Surrogate-model predictions

[ML-r2SCAN+rVV10] P63/mmc Mg(0001) on Pm-3m ScRh3(110): work of separation = 3.3 J/m²
[ML-r2SCAN+rVV10] V3Ge(100) [Pm-3n]/ZnCO3(10-14) [R-3c] interface (remark: this method failed a lab check: work of separation): work of separation = 1.2 J/m²